compound	symmetry	method	formation enthalpy with spin-orbit coupling [eV/atom]
Ag2 Hg1 Se2	P2$_1$/c, No. 14	ML-DFT (r2SCAN)	-0.16